| compound | symmetry | method | remark | maximum zone-center phonon frequency (no LO-TO splitting) [cm⁻¹] |
|---|---|---|---|---|
| trigonal CrAl2S6 | P-3m1, no. 164 | ML-r²SCAN+U+rVV10 | without LO-TO splitting | 427 |
| cubic PdAsSe | P2_13, no. 198 | ML-DFT-r2SCAN | without LO-TO splitting | 234 |
| Rb2LiAl3F12 | P21/m | ML-DFT-r2SCAN | without LO-TO splitting | 745 |
| tetragonal Al2BiP | I-42d, no. 122 | ML-DFT-r2SCAN | without LO-TO splitting | 419 |
| tetragonal Be2CuNiF8 | P-42c, no. 112 | ML-r²SCAN+rVV10 | without LO-TO splitting | 882 |
| rhombohedral Ca4SnSe2S3 | R-3m, no. 166 | ML-DFT-r2SCAN | without LO-TO splitting | 276 |
| monoclinic CrP2O8 | C2/c, no. 15 | ML-DFT-r2SCAN | without LO-TO splitting | 1199 |
| hexagonal Na3Be2H3Ti4O12 | P-62m, no. 189 | ML-r²SCAN+U | without LO-TO splitting | 3349 |
| orthorhombic Pb2ZnMoO6 | Imm2, no. 44 | ML-r²SCAN+U | without LO-TO splitting | 868 |
| orthorhombic Y5Ni2Se2 | Cmce, no. 64 | ML-DFT-r2SCAN | without LO-TO splitting | 211 |
| monoclinic Cs2Ga2Se7 | C2/c, no. 15 | ML-r²SCAN+rVV10 | without LO-TO splitting | 303 |
| Ba2MgBiAs | P21/m | ML-r²SCAN+rVV10 | without LO-TO splitting | 270 |
| rhombohedral Sr3S2O9 | R-3c, no. 167 | ML-DFT-r2SCAN | without LO-TO splitting | 1054 |
| tetragonal LaGe2C2 | P4/mbm, no. 127 | ML-DFT-r2SCAN | without LO-TO splitting | 917 |
| rhombohedral IrBO3 | R-3c, no. 167 | ML-PBE0 | without LO-TO splitting | 1242 |
| orthorhombic ScPdGa2 | Cmmm, no. 65 | ML-DFT-r2SCAN | without LO-TO splitting | 261 |